Output of a DFT surrogate for known or invented materials

ML-r2SCAN, from the Fermi surface run on Zn19Ta14Se18S4 [P-4m2] finished: mean free-carrier plasma frequency ω_pl = 1.8 eV
ML-r2SCAN meta-GGA run on Ca4Ti5 [I4/mmm, no. 139] finished: Drude plasma frequency = 1.9 eV
ML-r2SCAN+rVV10 run on Ta4Ga4Co4Se15S5 [P4/mmm] finished: Drude plasma frequency = 0.8 eV
ML-r2SCAN meta-GGA run on GaAl4Co5 [P4/mmm, no. 123] finished: Drude plasma frequency = 3.8 eV
ML-r2SCAN meta-GGA run on ErRhSi2 [Cmcm] finished: Drude plasma frequency = 5.3 eV
ML-r2SCAN meta-GGA run on Al2AgLa8 [Immm, no. 71] finished: Drude plasma frequency = 2.4 eV
ML-r2SCAN meta-GGA run on ZnCu2Ca2 [Immm, no. 71] finished: Drude plasma frequency = 5.1 eV
ML-r2SCAN meta-GGA run on Zn2Ge3Co [P63/mmc, no. 194] finished: Drude plasma frequency = 4.9 eV